These calculated values have been blurred a little, so none is exact.

The predicted binding energy (positive if they attract) (between neutral defects) for B on Si's site next to B on Si's site in 4H-SiC (P63mc), using approximate HSE06, is about 0.97 eV.
Going by approximate HSE06, the segregation energy (from the interior of Si) for zinc substituted for germanium or silicon at the interface of Ge grown on Si(110) (impurity sheet density 1.59×10¹⁴ cm⁻²) should be about -0.88 eV.
Based on approximate r²SCAN, the upper bound on the migration barrier (in all three dimensions) for Ca migration by the vacancy mechanism in YOF (R-3m, rhombohedral, on Y's site, paired with a vacancy of Y, charge -4) (remark: The guest and the vacancy have formal charges of one sign, so they may repel, and be kept together only by the definition) is estimated at 3.75 eV.
Our approximate HSE06 estimate of the binding energy (positive if they attract) (between neutral defects) for Lu on Hf's site next to N on O's site in monoclinic HfO2 (P21/c) is about 1.86 eV.
Q: What is the approximate HSE06+SOC shift of the electron barrier for the As-on-Si defect in atomic layer 3 (site 1, next to 4 Si atoms) of the Si/amorphous Ni0.50Si0.50 junction, sample 3? A: about -0.90 eV.
For the metastable transition level below conduction band (+1/0) for a nearest-neighbor Ca_Zr–Ta_Zr pair in monoclinic zirconium(IV) oxide (remark: the host may rearrange around Ca_Zr–Ta_Zr(+1)), the approximate HSE06 value is about 3.9 eV.
Density functional theory with approximate r2SCAN+rVV10 with HSE06 band edges puts the electron barrier for ScAlN2(010) [wurtzite (10-10)] covered by MoSi2(001) (remark: this method failed a lab check: a barrier's change between two metals on one substrate) at 1.18 eV.
The approximate HSE06 result for the transition level below conduction band (0/-1) of a nearest-neighbor As_N–V_Ga pair in wurtzite gallium mononitride (remark: As_N–v_Ga(0) can rearrange into a lower defect; As_N–v_Ga can rearrange into a lower defect) is 1.3 eV.
Going by approximate HSE06, the transition level below conduction band (-1/-2) for a nearest-neighbor Mg_Hf–V_O pair in monoclinic hafnium(IV) oxide (P21/c) should be 0.3 eV.
System: a nearest-neighbor Ca_Zr–Nb_Zr pair in monoclinic zirconium(IV) oxide (remark: the host may rearrange around Ca_Zr–Nb_Zr(+1)); functional: approximate r²SCAN; transition level above valence band (+1/-1): 0.02 eV.
Here the electron barrier for AlGaN2(000-1) contacted by Pt2Ga3 (remark: this method failed its lab check) is given by approximate r2SCAN with HSE06 band edges as 2.0 eV.
